Please note that all values here are machine-learned estimates of the indicated method's results, not actual calculations or measurements. Some random noise has been added.

The surrogate HSE binding energy of the added interstitial for an extra Cu atom between lattice sites trapped by a monovacancy with one P substituted in its first shell in diamond cubic Si (Fd-3m) (remark: all defects neutral) is 4.0 eV.
The value we adopt for the surrogate r²SCAN minimum segregation energy (interface minus semiconductor interior, at the most favourable site) of a single N interstitial at the plane of contact between Hf5Ge3 and Si(110) (remark: an idealized interface) is about -1.7 eV.
Within surrogate r2SCAN+rVV10, the work of separation after relaxation for an overlayer of CuPd(110) on VN(001) (rock salt type) with a sheet density of 1.3e15 B atoms per cm² at the buried interface (remark: this method has passed no lab check, and failed one on pairs that react) comes to 2.08 J/m^2.
The table lists the surrogate HSE complex binding energy (energy released on pairing) for neutral pair from neutral constituents for Te on Si's site next to interstitial W in diamond cubic Si (Fd-3m) as 0.2 eV.
Using surrogate r²SCAN, we find that the minimum segregation energy (interface minus semiconductor interior, at the most favourable site) for a substitutional As atom at the a-In0.8Nb0.2O1.7/Si(100) interface (remark: an idealized interface; a learned potential made the glass) is about -0.9 eV.
With surrogate HSE, the complex binding energy for neutral defects (positive means attraction) for the As–Zn complex (As_N–Zn_Si) in β-Si3N4 (P63/m, #176) is 2.5 eV.
Evaluating the complex binding energy (sum of the two neutral formation energies minus that of the neutral pair) for an added Ti atom on top of the layer directly beside Cr at a site normally held by Mo in 1L MoSe2 with surrogate HSE gives about 2.94 eV.
Applied to a substitutional P atom where Y5Ge3 (Mn5Si3 type) meets Si(100) (remark: an idealized interface), surrogate r²SCAN gives the dopant segregation energy as about -1.17 eV.
The pairing energy for neutral defects (positive means attraction) that surrogate HSE assigns to an interstitial Ta atom neighboring substitutional Nb in Ge is 1.9 eV.
Q: What is the surrogate HSE trap binding energy (last interstitial only, all species neutral, positive if trapped) for the defect in Ge made by adding an extra Ag atom between lattice sites to the In3V cluster? A: 1.81 eV.
Entry for Bi substituting for Si located at the Si(100)/Hf2Ni boundary (remark: an idealized interface): surrogate r²SCAN segregation energy (best interface site versus semiconductor bulk, negative values favour pile-up) = about -1.16 eV.
